Machine-learning estimates, not calculations

R-3m Bi(01-12) on P4/mmm TiAlN2(001) [rock salt (100)] by estimated r²SCAN+rVV10 => work of separation 1.26 J/m²
Ce(111) on a Ta-terminated TaN(10−12) (tungsten carbide structure) substrate by estimated r²SCAN+rVV10 (remark: this method has passed no lab check, and failed one on pairs that react) => work of separation 3.2 J/m²
Pm-3m NdHg(100)/P6₃/mmc Ta₄AlC₃(0001) interface by estimated r²SCAN+rVV10 => work of separation 3.02 J/m²
P6₃/mmc Re(10-11)/Pnma Cs₂S(101) interface by estimated r²SCAN+rVV10 (remark: this method failed a lab check: work of separation) => work of separation 0.71 J/m²
P2₁/c Ba₃P₁₄(010)/Pna2₁ MgGeN₂(100) interface by estimated r²SCAN+rVV10 => work of separation 1.03 J/m²
P63/mmc NiSb(10-11) on I4/mmm BaO2(001) by estimated r²SCAN+rVV10 (remark: this method failed a lab check: work of separation) => work of separation 1.25 J/m²
La(111) on a WSi-terminated W₅Si₃(110) (W5Si3 structure) substrate by estimated r²SCAN+rVV10 (remark: this method has passed no lab check, and failed one on pairs that react) => work of separation 3.01 J/m²
Fm-3m NaBr(110)/Fddd Sc₂Te₃(001) interface by estimated r²SCAN+rVV10 => work of separation 0.76 J/m²